Estimates for ideal, clean interfaces

Calculations on cubic TlCl (110) with a rhombohedral Ni3C (11-23) overlayer with surrogate r²SCAN+rVV10 (remark: this method failed a lab check: work of separation) yield a work of separation of 1.11 J/m².
With surrogate r²SCAN+rVV10, we obtain for orthorhombic Cr3C (010) with a monoclinic TiO (001) overlayer a work of separation of 3.84 J/m².
With surrogate r²SCAN+rVV10, we obtain for rhombohedral B (01-12) with a trigonal MgI2 (0001) overlayer a work of separation of 0.28 J/m².
Calculations on orthorhombic Co2Si (001) with a cubic LiTl (100) overlayer with surrogate r²SCAN+rVV10 yield a work of separation of 2.01 J/m².
With surrogate r²SCAN+rVV10, we obtain for Fm-3m Co2MnAl(111) on P63/mmc Mo2GaC(0001) a work of separation of 5.07 J/m².
With surrogate r²SCAN+rVV10, we obtain for cubic Li2Te (110) with a cubic RhSi (110) overlayer (remark: this method failed a lab check: work of separation) a work of separation of 0.88 J/m².
Calculations on tetragonal ZnCN2 (110) with an orthorhombic ScSi (001) overlayer with surrogate r²SCAN+rVV10 (remark: this method failed a lab check: work of separation) yield a work of separation of 1.11 J/m².
Calculations on orthorhombic Ag2GeS3 (110) with a tetragonal V3S (110) overlayer with surrogate r²SCAN+rVV10 (remark: this method failed a lab check: work of separation) yield a work of separation of 2.09 J/m².
Calculations on hexagonal Ti5Si3 (10-11) with a cubic PrCd (110) overlayer with surrogate r²SCAN+rVV10 yield a work of separation of 2.44 J/m².
With surrogate r²SCAN+rVV10, we obtain for rhombohedral RbSmSe2 (10-14) with a rhombohedral Sr2NI (0001) overlayer a work of separation of 0.2 J/m².
Calculations on monoclinic Te2O5 (100) with a hexagonal Os (10-11) overlayer with surrogate r²SCAN+rVV10 (remark: this method failed a lab check: work of separation) yield a work of separation of 2.47 J/m².
Calculations on orthorhombic HfGe2 (010) with an orthorhombic Cr3C2 (001) overlayer with surrogate r²SCAN+rVV10 yield a work of separation of 4.03 J/m².
With surrogate r²SCAN+rVV10, we obtain for Fm-3m LaMg3(100) on P42/nmc HfO2(001) (remark: this method failed a lab check: work of separation) a work of separation of 1.69 J/m².
With surrogate r²SCAN+rVV10, we obtain for monoclinic ZrS3 (001) with an orthorhombic ZrSi2 (010) overlayer (remark: this method failed a lab check: work of separation) a work of separation of 2.05 J/m².
Calculations on trigonal CaMg2As2 (0001) with an orthorhombic Cu2HgSiS4 (010) overlayer with surrogate r²SCAN+rVV10 yield a work of separation of 0.56 J/m².
With surrogate r²SCAN+rVV10, we obtain for Mo (110)/BN (0001) (layered boron nitride type) (remark: this method failed its lab check) a work of separation of 1.04 J/m².
With surrogate r²SCAN+rVV10, we obtain for I-4 InPS4(100) on C2/c CaAl4O7(100) a work of separation of 0.43 J/m².
Calculations on tetragonal Ba2PbO4 (112) with a trigonal Hf2N2S (0001) overlayer with surrogate r²SCAN+rVV10 yield a work of separation of 1.66 J/m².
With surrogate r²SCAN+rVV10, we obtain for cubic VN (100) with an orthorhombic RuB2 (110) overlayer a work of separation of 1.97 J/m².
With surrogate r²SCAN+rVV10, we obtain for P63/mmc Ta2GaC(0001) on Fd-3m Si(100) (remark: this method failed a lab check: work of separation) a work of separation of 3.89 J/m².
Calculations on tetragonal Nb3B2 (110) with a tetragonal TaMoN (001) overlayer with surrogate r²SCAN+rVV10 yield a work of separation of 3.18 J/m².
With surrogate r²SCAN+rVV10, we obtain for Cd (0001)/ruthenium diboride-type RuB2 (210) (remark: this method has passed no lab check, and failed one on pairs that react) a work of separation of 1.92 J/m².
With surrogate r²SCAN+rVV10, we obtain for cubic SrHg (111) with a hexagonal NbB2 (0001) overlayer a work of separation of 2.42 J/m².
Calculations on hexagonal YbSi2 (11-20) with a hexagonal TaB2 (10-12) overlayer with surrogate r²SCAN+rVV10 yield a work of separation of 2.79 J/m².
With surrogate r²SCAN+rVV10, we obtain for cubic Cu3VS4 (110) with a cubic SrO (100) overlayer a work of separation of 0.92 J/m².
Calculations on Pt3Sn (111)/lithium niobate-type LiTaO3 (10−10) with surrogate r²SCAN+rVV10 (remark: this method failed a lab check: a work of adhesion's change between two substrates) yield a work of separation of 1 J/m².
With surrogate r²SCAN+rVV10, we obtain for I4/mmm NbPd3(112) on Pm-3m PbTiO3(110) (remark: this method failed a lab check: work of separation) a work of separation of 2.41 J/m².
Calculations on Pmc21 AlGaN2(010) [wurtzite (10-10)] on Pna21 MgSiN2(100) with surrogate r²SCAN+rVV10 yield a work of separation of 4.06 J/m².
Calculations on cubic KBr (110) with a cubic GaP (110) overlayer with surrogate r²SCAN+rVV10 yield a work of separation of 0.3 J/m².
With surrogate r²SCAN+rVV10, we obtain for hexagonal MoTe2 (0001) with a cubic InAs (100) overlayer a work of separation of 0.34 J/m².
With surrogate r²SCAN+rVV10, we obtain for cubic Fe4N (100) with a trigonal Ni2In3 (10-10) overlayer a work of separation of 3.59 J/m².
Calculations on hexagonal AlN (10-10) with a cubic PtIn2 (111) overlayer with surrogate r²SCAN+rVV10 (remark: this method failed a lab check: work of separation) yield a work of separation of 1.27 J/m².